{"compound": "Co2LaAs2", "space_group": "P4/nmm, No. 129", "method": "ML-DFT-r2SCAN", "resistivity times mean free path along best axis [×10⁻¹⁶ Ω m²]": 13.1}
{"compound": "RhCu2Ge", "space_group": "Cmcm, No. 63", "method": "ML-DFT-r2SCAN", "resistivity times mean free path along best axis [×10⁻¹⁶ Ω m²]": 9.3}
{"compound": "InTi2As2O", "space_group": "P1, No. 1", "method": "ML-DFT-r2SCAN", "resistivity times mean free path along best axis [×10⁻¹⁶ Ω m²]": 32.8}
{"compound": "PtCu2Ca8", "space_group": "C2/m, No. 12", "method": "ML-DFT-r2SCAN", "resistivity times mean free path along best axis [×10⁻¹⁶ Ω m²]": 21.5}
{"compound": "Co5SiAsP2", "space_group": "P-4m2, No. 115", "method": "ML-r2SCAN+rVV10", "resistivity times mean free path along best axis [×10⁻¹⁶ Ω m²]": 12.6}
{"compound": "Pd4La2As3Sb", "space_group": "P-4m2, No. 115", "method": "ML-DFT-r2SCAN", "resistivity times mean free path along best axis [×10⁻¹⁶ Ω m²]": 16.9}
{"compound": "Ir5TiSc4", "space_group": "P4/mmm, No. 123", "method": "ML-DFT-r2SCAN", "resistivity times mean free path along best axis [×10⁻¹⁶ Ω m²]": 9.6}
{"compound": "Ti8C5", "space_group": "R-3m, No. 166", "method": "ML-DFT-r2SCAN", "resistivity times mean free path along best axis [×10⁻¹⁶ Ω m²]": 29.4}
{"compound": "Cu5FeTi21S37", "space_group": "Cmmm, No. 65", "method": "ML-DFT-r2SCAN", "resistivity times mean free path along best axis [×10⁻¹⁶ Ω m²]": 32.1}
{"compound": "GeSn5", "space_group": "Cmmm, No. 65", "method": "ML-DFT-r2SCAN", "resistivity times mean free path along best axis [×10⁻¹⁶ Ω m²]": 8.3}
{"compound": "CaLa3Ba3Se8", "space_group": "R-3m, No. 166", "method": "ML-r2SCAN+rVV10", "resistivity times mean free path along best axis [×10⁻¹⁶ Ω m²]": 48.1}
{"compound": "LuMn4Cr3Ge4", "space_group": "P21/m", "method": "ML-DFT-r2SCAN", "resistivity times mean free path along best axis [×10⁻¹⁶ Ω m²]": 27.1}
{"compound": "Ba2ZrS3", "space_group": "C2/m", "method": "ML-r2SCAN+rVV10", "resistivity times mean free path along best axis [×10⁻¹⁶ Ω m²]": 27.3}
{"compound": "MnMg", "space_group": "P63/mmc, No. 194", "method": "ML-DFT-r2SCAN", "resistivity times mean free path along best axis [×10⁻¹⁶ Ω m²]": 18.1}
{"compound": "AlTa2Se6", "space_group": "C2/m, No. 12", "method": "ML-r2SCAN+rVV10", "resistivity times mean free path along best axis [×10⁻¹⁶ Ω m²]": 17.4}
{"compound": "Sr5V4", "space_group": "C2/m", "method": "ML-DFT-r2SCAN", "resistivity times mean free path along best axis [×10⁻¹⁶ Ω m²]": 33.3}